orthorhombic AlSiAs₃ (Pnma), (1 1 2) face, from the bulk band edges by ML-r²SCAN -> IP 4.99 eV
orthorhombic SrAl₂PdO₅ (Pnma), temperature: 300 by ML-r²SCAN -> direction-averaged phonon thermal conductivity of the isotopically pure crystal at 300 K from the Boltzmann transport equation with r2SCAN 3.16 W/m·K
monoclinic ReO₂F₃ (P2₁/c) by ML-r2SCAN and r2SCAN+rVV10 -> optical permittivity ε_opt 2.81
tetragonal SrClF (P4/nmm), La dopant on a Sr site (La_Sr), at the chemical potential limit most favorable to the defect by ML-r2SCAN with HSE06 band edges (remark: further charges may be stable) -> formation energy (E_F = E_g/2) -1.82 eV
amorphous Y60Si28La12 oxynitride with 8% N by ML-r²SCAN (remark: a learned potential made the glass) -> predicted E_gap (incl. tail states) 3.73 eV
amorphous Mg55Se26S19 by ML-r2SCAN with HSE06's shift (remark: a learned potential made the glass; this method failed a lab check) -> predicted optical gap E_opt from Tauc extrapolation 2.96 eV
amorphous Al–Zr–O–N (31.7 at.% Al, 8.4 at.% Zr, 50.9 at.% O and 9 at.% N) by ML-r²SCAN (remark: a learned potential made the glass) -> static dielectric constant 12.1
tetragonal La₂PtO₂ (I4/mmm) by ML-HSE -> predicted energy band gap 1.23 eV